Predictions of a model fitted to DFT for real and hypothetical materials.

- NiSbSc (F-43m), H_{i}: ML-DD-RSH-CAM (remark: further charges may be stable) transition level above valence band (+1/0) 0.2 eV
- CSi (P63mc), H_{i}: ML-HSE06 (remark: further charges may be stable) transition level above valence band (+1/0) 2.1 eV
- Cr4O9 (R-3), F_{O}: ML-r²SCAN+rVV10 with HSE06 band edges (remark: further charges may be stable) transition level above valence band (+1/0) 1.6 eV
- apatite-type Ba5FO12V3, Va_{F}: ML-HSE06 (remark: further charges may be stable) transition level above valence band (+1/0) 4.4 eV